Machine-learning estimates (not calculations):

[ML-r²SCAN+U+rVV10] PbGaF7(011) (Imma): ionization energy = 10.09 eV
[ML-r2SCAN meta-GGA] Hf2Zr4Ti (C2/m): predicted band gap = 0.00 eV
[ML-r²SCAN with HSE06's shift] amorphous Si63B37 oxynitride with 32% N (remark: a learned potential made the glass; this method failed a lab check): predicted Tauc gap = 5.44 eV
[ML-DFT (PBEsol)] Sc3Fe4Ir2Ge6 (I4/mmm): shear modulus = 72 GPa
[ML-r²SCAN+rVV10 with HSE06 band edges] Fe (110) contact to ML Bi2Te3 (remark: this method failed a lab check): electron barrier = -0.71 eV
[ML-r2SCAN meta-GGA] ZrO2 covered by largely disordered Ti3Ni (remark: a learned potential made the glass): unrelaxed work of separation = 4.65 J/m²
[ML-HSE06 with spin–orbit coupling] In0.6875Ga0.3125Sb/AlAs0.25Sb0.75 on MgS0.0625Te0.9375(110) (remark: this method failed a lab check): electron barrier from the first layer into the second = 0.50 eV
[ML-r2SCAN meta-GGA] Mn5TaIn2 (I4/mmm): plasma frequency = 2.93 eV
[ML-r2SCAN meta-GGA] Zn (Fm-3m), dilute Zr solute: heat of solution from its element = -0.58 eV
[ML-HSE06 hybrid DFT] LaTbO3 (Ibca), neutral missing oxygen atom, O-rich chemical potentials: formation energy = 6.61 eV
[ML-r²SCAN+rVV10] HfZr2PtO8 (P2_1): bulk modulus = 212 GPa
[ML-r²SCAN with HSE06 band edges] benzene chromium tricarbonyl (P2_1/m), nitrogen dopant on an oxygen site, defect formation energy minimized over growth conditions (remark: further charges may be stable): formation energy with Fermi level in mid gap = 1.60 eV